Rough figures, taken from calculations and perturbed at random.

With the approximate r²SCAN functional, the energy barrier for migration along [0 0 1] for Pt migration by the interstitial mechanism in ZrSiO4 (I41/amd, zircon-type, charge +2) works out to 0.90 eV.
Estimated three-dimensional migration energy for Va_{Ga}-mediated Zn_{Ga} diffusion in GaSb (q = -4) (remark: The guest and the vacancy have formal charges of one sign, so they may repel, and be kept together only by the definition) (approximate HSE): 1.97 eV.
Approximate HSE three-dimensional migration energy for chlorine hopping between interstitial positions in diamond-cubic C (Fd-3m, q = -1) (remark: The program warned of excitonic_instability at the lowest form or on the highest hop, so an electronic state may not be the lowest; At the highest saddle the closed shell isn't the lowest electronic state; If the spin changes on the way, to 2 unpaired electrons, the barrier in r2SCAN could be as low as 2.56 eV; If the spin changes on the way, to 2 unpaired electrons, the barrier in HSE06 could be as low as 2.89 eV): about 3.29 eV.
The approximate HSE data give the energy barrier for migration along [1 0 1] for tin hopping between interstitial positions in monoclinic HfO2 (P2_1/c, q = 0) as about 1.91 eV.
System: B migration by the interstitial mechanism in HfZrO4 (Pc, ordered ferroelectric, charge +3); functional: approximate HSE; energy barrier for migration along [1 0 0]: about 0.65 eV.
Estimated three-dimensional migration energy for Br migration by the interstitial mechanism in AlAs (F-43m, zinc-blende, charge +1) (approximate HSE): 1.34 eV.
The approximate r²SCAN number for the 2D migration barrier in the (1 0 0) plane of B migration by the interstitial mechanism in YF3 (Pnma, orthorhombic, charge -1, unpaired electrons: 2) (remark: In HSE06 the form with 0 unpaired electrons is 0.13 eV lower, and its own barrier is 1.29 eV) is about 1.27 eV.
The approximate r²SCAN functional places the three-dimensional migration energy for Va_{As}-mediated Te_{As} diffusion in AlAs (q = +2) (remark: The guest and the vacancy have formal charges of one sign, so they may repel, and be kept together only by the definition) at 2.47 eV.
What does approximate HSE give for the three-dimensional migration energy of Au migration by the interstitial mechanism in BAs (F-43m, zinc-blende, charge +1)? about 0.50 eV.
For antimony hopping between interstitial positions in α-quartz SiO2 (P3_221, q = -1) (remark: r2SCAN's barrier changed by +0.34 eV from the smaller supercell to the larger, so it may not be converged in the cell's size; The lowest form's or the saddle's largest moves, in the smaller cell and then in HSE06, add up to over 0.8 Å, so HSE06's value is less sure), we find the approximate r²SCAN energy barrier for migration along [0 0 1] to be 0.62 eV.
The approximate r²SCAN energy barrier for migration along [0 0 1] for magnesium hopping between interstitial positions in β-Si3N4 (P6_3/m, q = +2) is 0.06 eV.
Applied to tantalum hopping between interstitial positions in ZnTe (q = +1, unpaired electrons: 2) (remark: The search reached its limit of time before it had tried every likely hop, so a lower path is likelier than usual), approximate HSE gives the three-dimensional migration energy as about 1.0 eV.
Within approximate r²SCAN, the 2D migration barrier in the (0 0 1) plane for vanadium hopping between interstitial positions in ordered zinc-blende In0.5Ga0.5As (P-4m2, q = +2, unpaired electrons: 3) comes to 1.00 eV.
In approximate HSE, the three-dimensional migration energy associated with Hf migration by the interstitial mechanism in GaAs (F-43m, zinc-blende, charge +2, unpaired electrons: 2) (remark: The search reached its limit of time before it had tried every likely hop, so a lower path is likelier than usual; If the spin changes on the way, to 0 unpaired electrons, the barrier in r2SCAN could be as low as 0.98 eV; If the spin changes on the way, to 0 unpaired electrons, the barrier in HSE06 could be as low as 1.01 eV) is 2.1 eV.
